Output of a DFT surrogate:

We ran ML-r²SCAN+rVV10 on amorphous Zn57Te22Ga13Sn8 oxide (remark: a learned potential made the glass) and found that its energy of formation ΔE_f is -1.61 eV per atom.
We ran ML-r²SCAN+rVV10 on amorphous Ga–Ge–Te–Se (26 at.% Ga, 30 at.% Ge, 12 at.% Te and 32 at.% Se) (remark: a learned potential made the glass) and found that its energy of formation ΔE_f is -0.25 eV per atom.
When amorphous Sb–Te–S (15 at.% Sb, 13 at.% Te and 72 at.% S) is calculated with ML-r²SCAN+rVV10 (remark: a learned potential made the glass), the energy of formation ΔE_f is 0.02 eV per atom.
When amorphous Co62H38 at 1.842 g/cm³ is calculated with ML-r²SCAN+rVV10 (remark: a learned potential made the glass), the energy of formation ΔE_f is 0.19 eV per atom.
We ran ML-r²SCAN+rVV10 on amorphous Si86Sr14 oxynitride with 74% N (remark: a learned potential made the glass) and found that its energy of formation ΔE_f is -1.59 eV per atom.
When amorphous Ni71Si29 is calculated with ML-DFT (r2SCAN) (remark: a learned potential made the glass), the energy of formation ΔE_f is -0.37 eV per atom.
When amorphous silicon zinc calcium boron oxide (Zn/(Si+Zn+Ca+B) = 0.2, Ca/(Si+Zn+Ca+B) = 0.19, B/(Si+Zn+Ca+B) = 0.08) is calculated with ML-r²SCAN+rVV10 (remark: a learned potential made the glass), the energy of formation ΔE_f is -2.80 eV per atom.
When amorphous In–Si–Se–S (7 at.% In, 8 at.% Si, 30 at.% Se and 55 at.% S) is calculated with ML-r²SCAN+rVV10 (remark: a learned potential made the glass), the energy of formation ΔE_f is -0.18 eV per atom.
When amorphous Si76Co24 oxynitride with 50% N is calculated with ML-r²SCAN+rVV10 (remark: a learned potential made the glass), the energy of formation ΔE_f is -1.75 eV per atom.
When amorphous Ge6Sb5Te85Se4 is calculated with ML-r²SCAN+rVV10 (remark: a learned potential made the glass), the energy of formation ΔE_f is 0.10 eV per atom.
We ran ML-r²SCAN+rVV10 on amorphous Ge38Si17Se31Te14 (remark: a learned potential made the glass) and found that its energy of formation ΔE_f is -0.07 eV per atom.
We ran ML-r²SCAN+rVV10 on amorphous aluminum boron oxide (Al₀.₅₈B₀.₄₂O₁.₅) (remark: a learned potential made the glass) and found that its energy of formation ΔE_f is -2.91 eV per atom.